Surrogate-model predictions

## tetragonal V$_3$B$_2$(100) deposited on orthorhombic LaFeO$_3$(100)
surrogate r2SCAN+rVV10 results
remark: this method failed a lab check: work of separation
separation work: 3.09 J m⁻²

## tetragonal Mo$_3$B$_2$(100) deposited on tetragonal RuIn$_3$(001)
surrogate r2SCAN+rVV10 results
remark: this method failed a lab check: work of separation
separation work: 3.04 J m⁻²

## B2 TiRe(110) deposited on rhombohedral RbPrSe$_2$(10-14)
surrogate r2SCAN+rVV10 results
remark: this method failed a lab check: work of separation
separation work: 1.65 J m⁻²

## bcc Li(110) deposited on orthorhombic RuAs$_2$(010)
surrogate r2SCAN+rVV10 results
remark: this method failed a lab check: work of separation
separation work: 2.12 J m⁻²